Surrogate-model predictions

polar orthorhombic HfO$_{2}$, Se interstitial migration, net charge +4
functional: ML-estimated r2SCAN meta-GGA
migration barrier: 2.05 eV